Estimates, from a fitted model

ML-estimated Debye characteristic temperature [K]
Ti3SiO (No. 63) 553
Mo4SbSi3 456
YIrAl 259
Nb0.02Ta0.98Mn2 374
Na0.5S0.5Sn2As2 218
Cr1.12Fe0.88GeC 478
K0.76Na0.24PAg2S4 224
CuCeGe3 284